Estimated by a model fitted to DFT

Formula; Method; Remark; Work of separation [J/m²]
Pnma Fe3C(110) on P63/mmc Ta4AlC3(0001); ML-predicted r²SCAN+rVV10; -; 4.6
ZrPtGe(001) [Pnma]/As₂Te₃(100) [C2/m] stack; ML-predicted r²SCAN+rVV10; this method failed a lab check: work of separation; 1.1
Zr₅Al₃C(0001) [P6₃/mcm]/YGa₂(0001) [P6/mmm] stack; ML-predicted r²SCAN+rVV10; -; 2.7
Ti₂AlC(0001) [P6₃/mmc]/Re(0001) [P6₃/mmc] stack; ML-predicted r²SCAN+rVV10; -; 5.3
Hf₂Ge(112) [I4/mcm]/VRh₃(110) [Pm-3m] stack; ML-predicted r²SCAN+rVV10; -; 4.8
Fm-3m SnTe(110) on Im-3 CoSb3(110); ML-predicted r²SCAN+rVV10; -; 1.1
TlI(001) [Cmcm]/ZnGeAs₂(110) [I-42d] stack; ML-predicted r²SCAN+rVV10; -; 0.4
Ti₃InN(111) [Pm-3m]/Zn(0001) [P6₃/mmc] stack; ML-predicted r²SCAN+rVV10; -; 2.4